Rough figures, taken from calculations and perturbed at random.

Estimated binding energy (positive if they attract) (Fermi level at mid-gap) for the complex formed by fluorine replacing sulfur and nitrogen replacing sulfur (FS–NS) in 2H-molybdenum disulfide (approximate HSE06): about 0.7 eV.
The binding energy (positive if they attract) (Fermi level at mid-gap) obtained with approximate HSE06 for the complex formed by aluminum replacing hafnium and lutetium replacing hafnium (AlHf–LuHf) in monoclinic hafnium oxide (P2_1/c, #14) is about -0.34 eV.
The approximate r2SCAN binding energy (positive if they attract) (B_Si(-1) + C_Si(0) → B_Si–C_Si(-1)) for the complex formed by boron replacing silicon and carbon replacing silicon (BSi–CSi) in α-quartz silica (P3_221, #154) is -0.1 eV.
According to approximate HSE06, the binding energy (positive if they attract) (Fermi level at mid-gap) for Sn on Si's site next to Zr on Si's site in alpha-quartz SiO2 (P3221) equals about 0.00 eV.
What does approximate PBE0 give for the binding energy (positive if they attract) (N_O(-1) + v_Al(-3) → N_O–v_Al(-4)) of the complex formed by nitrogen replacing oxygen and a vacant aluminum site (NO–VAl) in sapphire (alumina) (remark: N_O–v_Al(-4) may not be converged; N_O–v_Al can rearrange into a lower defect; v_Al can rearrange into a lower defect)? about -1.2 eV.
For Be on Si's site next to Ga on Si's site in 4H-SiC (P63mc), the binding energy (positive if they attract) (Be_Si(-1) + Ga_Si(-1) → Be_Si–Ga_Si(-2)) at the approximate HSE06 level of theory is about -0.27 eV.
At the approximate HSE06 level, the binding energy (positive if they attract) (B_Ga(0) + Cu_Ga(-1) → B_Ga–Cu_Ga(-1)) for B on Ga's site next to Cu on Ga's site in zinc-blende GaAs (F-43m) is 0.2 eV.
Turning to the complex formed by yttrium replacing germanium and a vacant oxygen site (YGe–VO) in quartz-type germanium dioxide (remark: a lower state of Y_Ge–v_O(+2) may be missing; Y_Ge can rearrange into a lower defect; the host may rearrange around Y_Ge(+2); a lower state of Y_Ge(+2) may be missing), the approximate HSE06 binding energy (positive if they attract) (Fermi level at the host's own trapped hole's level) amounts to about 0.2 eV.
Our approximate HSE06 estimate of the binding energy (positive if they attract) (Be_Ga(-1) + P_N(0) → Be_Ga–P_N(-1)) for Be on Ga's site next to P on N's site in wurtzite GaN (P63mc) (remark: Be_Ga–P_N can rearrange into a lower defect) is 0.35 eV.
The short answer is that the approximate HSE06 binding energy (positive if they attract) (Fermi level at mid-gap) for a vacancy of Al next to a vacancy of N in wurtzite AlN (P63mc) (remark: v_Al can rearrange into a lower defect) is 3.17 eV.
Density functional theory with approximate r2SCAN puts the binding energy (positive if they attract) (N_O(0) + N_O(+1) → N_O–N_O(+1)) for the complex formed by nitrogen replacing oxygen and nitrogen replacing oxygen (NO–NO) in hexagonal germanium dioxide at about 2.75 eV.
Estimated binding energy (positive if they attract) (Fermi level at the conduction band's bottom) for the complex formed by copper replacing gallium and silicon replacing gallium (CuGa–SiGa) in zincblende gallium arsenide (F-43m, #216) (approximate HSE06): 0.54 eV.
For the binding energy (positive if they attract) (Fermi level at mid-gap) of the complex formed by aluminum replacing silicon and a vacant oxygen site (AlSi–VO) in zircon-type hafnium silicate, approximate HSE06 yields 0.91 eV.
